{"compound": "NaLi3Pu2Br12", "space_group": "Immm, no. 71", "method": "ML-r2SCAN", "distance to the next valence band of its spin [eV]": 0.028}
{"compound": "KLi2CeBr6", "space_group": "R-3, no. 148", "method": "ML-r²SCAN+U", "distance to the next valence band of its spin [eV]": 1.532}
{"compound": "CrGeNbO6", "space_group": "Pnma, no. 62", "method": "ML-r²SCAN+U", "distance to the next valence band of its spin [eV]": 0.004}
{"compound": "K2CoMn3O8", "space_group": "C2/m", "method": "ML-r²SCAN+U", "distance to the next valence band of its spin [eV]": 0.909}
{"compound": "CeTiV2O6", "space_group": "P1, no. 1", "method": "ML-r²SCAN+U", "distance to the next valence band of its spin [eV]": 0.042}
{"compound": "Co3O2F4", "space_group": "P21/c", "method": "ML-r²SCAN+U", "distance to the next valence band of its spin [eV]": 0.004}
{"compound": "Y2V4Ni3PtO17", "space_group": "Cmcm, no. 63", "method": "ML-r²SCAN+U", "distance to the next valence band of its spin [eV]": 0.024}
{"compound": "Na3Ni2OsO6", "space_group": "C2/m, no. 12", "method": "ML-r²SCAN+U", "distance to the next valence band of its spin [eV]": 0.032}
{"compound": "KMnSeCl6", "space_group": "P312, no. 149", "method": "ML-r²SCAN+U+rVV10", "distance to the next valence band of its spin [eV]": 0.056}
{"compound": "Ca3Fe4Mo2P4O20", "space_group": "Pc, no. 7", "method": "ML-r²SCAN+U", "distance to the next valence band of its spin [eV]": 0.009}
{"compound": "Rb16La3Co6B9O34", "space_group": "P4/mmm, no. 123", "method": "ML-r2SCAN", "distance to the next valence band of its spin [eV]": 0.008}
{"compound": "Sr2Nd2CuMnO8", "space_group": "P1, no. 1", "method": "ML-r²SCAN+U", "distance to the next valence band of its spin [eV]": 0.238}